Calculated results with some random noise added

beta-gallia, vacancy-magnesium pair (VO–MgGa) | approximate HSE06 | binding energy of the complex for Fermi level at the host's own trapped hole's level (positive means attraction): 0.09 eV